Values estimated by a neural network

film of trigonal TiTe$_{2}$(0001) on rhombohedral AgScO$_{2}$(01$\bar{1}$2)
functional: ML-r²SCAN+rVV10
remark: this method failed a lab check
work of separation (WoS): 0.43 J/m2

R-3m CuGaO2(01-12) on P-3m1 HfS2(0001)
functional: ML-r²SCAN+rVV10
remark: this method failed a lab check
work of separation (WoS): 0.47 J/m2